Estimates for ideal, clean interfaces

Crystal  Theory  Remark  Work of separation [J m-2]
I-42d CuInSe2 (110)/P-4m2 AlGaAs2 (100) [zincblende (110)]  ML-predicted r²SCAN+rVV10  -  1.55
Ga(010) on LiGaO2(100) (β-NaFeO2 structure)  ML-predicted r²SCAN+rVV10  this method failed a lab check: a work of adhesion's change between two substrates  1.66
RuAl (110)/andalusite-structured Al2SiO5 (001) interface  ML-predicted r²SCAN+rVV10  this method failed a lab check: a work of adhesion's change between two substrates  1.19
Fm-3m ThSe (100)/R-3m RbSmO2 (10-11)  ML-predicted r²SCAN+rVV10  this method failed a lab check: work of separation  0.7
P-31c Ti6O (0001)/Pm-3m ThRh3 (111)  ML-predicted r²SCAN+rVV10  -  5.04
I4/mcm Hf2Si(211) on Fd-3m Ge(100)  ML-predicted r²SCAN+rVV10  this method failed a lab check: work of separation  2.44
P6_3mc ZnO (10-10)/Pnnm FeP2 (010)  ML-predicted r²SCAN+rVV10  -  1.17
P63/mcm Hf5Si3(10-10) on Fd-3m Si(100)  ML-predicted r²SCAN+rVV10  this method failed a lab check: work of separation  3.3
Fd-3m MgAl2O4 (111)/R-3m Ba3V2O8 (0001)  ML-predicted r²SCAN+rVV10  -  2.26
I-42d MgSiAs2 (110)/Cmcm Ca3VN3 (001)  ML-predicted r²SCAN+rVV10  -  1.61
P4/mmm BaNb7O9 (001)/P6_3/mmc NiAs (10-11)  ML-predicted r²SCAN+rVV10  -  1.21
I4/mmm PbF4 (001)/Fm-3m MgO (100)  ML-predicted r²SCAN+rVV10  -  1.1